Q: What does ML-r2SCAN+rVV10 with HSE06 band edges give for Pm-3m YMg(100) on Pm-3m SrTiO3(100) (remark: this method failed a lab check)?
A: The n-type barrier height is 0.1 eV.

Q: What does ML-r2SCAN+rVV10 with HSE06 band edges give for Fm-3m ScAs(100) on Fm-3m Rb2Te(110), fit 3 (remark: this method failed a lab check)?
A: The n-type barrier height is 1.1 eV.

Q: What does ML-r2SCAN+rVV10 with HSE06 band edges give for Si2N2O (100) contacted by NiB (110) (remark: this method failed a lab check)?
A: The n-type barrier height is 4.1 eV.

Q: What does ML-r2SCAN+rVV10 with HSE06 band edges give for P6222 NbGe2(10-10) on I4/m XeIF7(112) (remark: this method failed a lab check)?
A: The n-type barrier height is 1.3 eV.

Task: estimate the ML-r2SCAN+rVV10 with HSE06 band edges result for I4/mcm Ir3Si(001) on Fm-3m SrCl2(111) (remark: this method failed a lab check).
Answer: n-type barrier height 3.1 eV

Q: What does ML-r2SCAN+rVV10 with HSE06 band edges give for P-3m1 TiSe2(0001) on C2/c GdNbO4(110) (remark: this method failed a lab check; 4f levels left out)?
A: The n-type barrier height is 4.1 eV.

Task: estimate the ML-r2SCAN+rVV10 with HSE06 band edges result for Pnnm NiSb2(101) on I4/mmm Ba2ZrO4(001) (remark: this method failed a lab check).
Answer: n-type barrier height 2.0 eV

Task: estimate the ML-r2SCAN+rVV10 with HSE06 band edges result for I41/amd Sn(100) on P42/nmc ZrO2(001) (remark: this method failed a lab check).
Answer: n-type barrier height 1.1 eV

Q: What does ML-r2SCAN+rVV10 with HSE06 band edges give for AlSb (111)A contacted by ZrB12 (111), fit 2 (remark: this method failed a lab check)?
A: The n-type barrier height is 1.0 eV.

Task: estimate the ML-r2SCAN+rVV10 with HSE06 band edges result for BaMg2Sb2 (10-11) contacted by Ti2O (01-11) (remark: this method failed a lab check).
Answer: n-type barrier height 0.1 eV

Task: estimate the ML-r2SCAN+rVV10 with HSE06 band edges result for rhombohedral YAlO3 (01-12) contacted by Mn2Au (001) (remark: this method failed a lab check).
Answer: n-type barrier height 2.8 eV

Q: What does ML-r2SCAN+rVV10 with HSE06 band edges give for Bi2Te3 (0001) contacted by Zr (0001) (remark: this method failed a lab check)?
A: The n-type barrier height is -0.6 eV.

Q: What does ML-r2SCAN+rVV10 with HSE06 band edges give for MgCN2 (01-12) contacted by AcH2 (111) (remark: this method failed a lab check)?
A: The n-type barrier height is 1.2 eV.

Task: estimate the ML-r2SCAN+rVV10 with HSE06 band edges result for CaIr2P2 (0001) contacted by Ni (100) (remark: this method failed a lab check).
Answer: n-type barrier height 0.5 eV

Task: estimate the ML-r2SCAN+rVV10 with HSE06 band edges result for BaS2 (001) [I4/mmm] contacted by Sn (110) (remark: this method failed a lab check).
Answer: n-type barrier height 1.4 eV

Task: estimate the ML-r2SCAN+rVV10 with HSE06 band edges result for AlSb (110) contacted by VN (100) (remark: this method failed a lab check).
Answer: n-type barrier height 1.1 eV

Q: What does ML-r2SCAN+rVV10 with HSE06 band edges give for YOF (0001) contacted by HfB2 (0001) (remark: this method failed a lab check)?
A: The n-type barrier height is 1.9 eV.

Task: estimate the ML-r2SCAN+rVV10 with HSE06 band edges result for 4H SiC (10-10) contacted by CuAl (11-2) (remark: this method failed a lab check).
Answer: n-type barrier height 1.8 eV

Q: What does ML-r2SCAN+rVV10 with HSE06 band edges give for P-3m1 PdTe2(0001) on Cmc21 Bi2GeO5(100) (remark: this method failed a lab check)?
A: The n-type barrier height is 0.6 eV.

Task: estimate the ML-r2SCAN+rVV10 with HSE06 band edges result for SnHfO3 (100) [Pbam] contacted by SrPd2 (110) (remark: this method failed a lab check).
Answer: n-type barrier height 0.9 eV

Q: What does ML-r2SCAN+rVV10 with HSE06 band edges give for CaF2 (111) contacted by Pb (100) (remark: this method failed a lab check)?
A: The n-type barrier height is 3.4 eV.

Q: What does ML-r2SCAN+rVV10 with HSE06 band edges give for AlGaN2 (100) [wurtzite (11-20)] contacted by ZrW2 (110) (remark: this method failed a lab check)?
A: The n-type barrier height is 1.6 eV.

Q: What does ML-r2SCAN+rVV10 with HSE06 band edges give for P42/mnm IrO2(100) on I4/mmm Ca4P2O(001) (remark: this method failed a lab check)?
A: The n-type barrier height is 1.2 eV.

Task: estimate the ML-r2SCAN+rVV10 with HSE06 band edges result for Ba3V2O8 (0001) contacted by hexagonal C (0001) (remark: this method failed a lab check).
Answer: n-type barrier height 4.2 eV